Estimates for ideal, clean interfaces

According to surrogate r2SCAN+rVV10, Na(100) [Im-3m] on a PdCu3(100) [Pm-3m] substrate has a work of separation of 1.4 J/m².

At the surrogate r2SCAN+rVV10 level, Ga(001) [Cmce] on a MnPS3(001) [C2/m] substrate (remark: this method failed a lab check: work of separation) shows a work of separation of 0.4 J/m².

According to surrogate r2SCAN+rVV10, W2B(211) [I4/mcm] on a Fe(110) [Im-3m] substrate has a work of separation of 5.6 J/m².

According to surrogate r2SCAN+rVV10, I4/mmm NbGa3(101) on P63/mmc Ru(0001) has a work of separation of 4.2 J/m².